Surrogate-model predictions

crystal	space group	case	functional	result
HfO₂	Pca2₁	Lu at the Hf position next to Mg at the Hf position	ML-DFT-HSE06	complex binding energy (isolated defects minus complex) for Lu_Hf⁰ + Mg_Hf⁺¹ -> (Lu_Hf–Mg_Hf)⁺¹ 0.91 eV
theta-Al2O3	C2/m	F on O's site next to Lu on Al's site	ML-estimated DFT-HSE06	complex binding energy (isolated defects minus complex) for F_O⁻¹ + Lu_Al⁰ -> (F_O–Lu_Al)⁻¹ 1.16 eV